Estimated by a model fitted to DFT

With ML-estimated r2SCAN+rVV10, we obtain for I41/amd SrCu2O2(100)/C2/c Nb2O5(100) a work of separation (WoS) of 1.56 J/m2.

Calculations on Fd-3m MgAl2O4(110) on Pbcn CaNb2O6(100) with ML-estimated r2SCAN+rVV10 yield a work of separation (WoS) of 0.93 J/m2.

Calculations on Fm-3m Al(100)/Amm2 BaTiO3(100) with ML-estimated r2SCAN+rVV10 (remark: this method failed a lab check: work of separation) yield a work of separation (WoS) of 1.84 J/m2.

Calculations on Im-3m K(111)/Cmce Ga(100) with ML-estimated r2SCAN+rVV10 yield a work of separation (WoS) of 1.21 J/m2.

Calculations on R-3m Bi3Se4(0001) on I4/mcm Fe2B(001) with ML-estimated r2SCAN+rVV10 yield a work of separation (WoS) of 2.44 J/m2.

Calculations on P-3m1 Ti2O(01-11) on Cmcm Zr3AlN(001) with ML-estimated r2SCAN+rVV10 yield a work of separation (WoS) of 2.82 J/m2.

Calculations on Cmmm Ta5B6(010) on Pnma Ni2Si(101) with ML-estimated r2SCAN+rVV10 yield a work of separation (WoS) of 5.32 J/m2.

With ML-estimated r2SCAN+rVV10, we obtain for Pnma PtSi(011)/Ccce AuSn4(001) a work of separation (WoS) of 1.77 J/m2.

With ML-estimated r2SCAN+rVV10, we obtain for Fm-3m ZrB12(100)/P2/c GdTaO4(001) (remark: this method failed a lab check: work of separation) a work of separation (WoS) of 2.05 J/m2.

With ML-estimated r2SCAN+rVV10, we obtain for Im-3m Mo(110)/Fm-3m Th(111) a work of separation (WoS) of 3.6 J/m2.

Calculations on I41/amd Sn(110)/I-42d CuInSe2(103) with ML-estimated r2SCAN+rVV10 (remark: this method failed a lab check: work of separation) yield a work of separation (WoS) of 0.9 J/m2.

With ML-estimated r2SCAN+rVV10, we obtain for I4/mmm In(110)/Fddd Sc2Te3(001) (remark: this method failed a lab check: work of separation) a work of separation (WoS) of 0.53 J/m2.

With ML-estimated r2SCAN+rVV10, we obtain for Fm-3m Ca(100)/Pnma IrSi(101) a work of separation (WoS) of 2.46 J/m2.

With ML-estimated r2SCAN+rVV10, we obtain for Fm-3m Ni(100)/Pm-3n V3Si(100) a work of separation (WoS) of 5.39 J/m2.

Calculations on Al3Sc(111) in contact with BaO(001) (rock salt type) with ML-estimated r2SCAN+rVV10 (remark: this method failed a lab check: a work of adhesion's change between two substrates) yield an interfacial cleavage energy of 0.82 J/m2.

With ML-estimated r2SCAN+rVV10, we obtain for P63/mmc Nb2GaC(0001)/I41/a SrWO4(101) (remark: this method failed a lab check: work of separation) a work of separation (WoS) of 1.11 J/m2.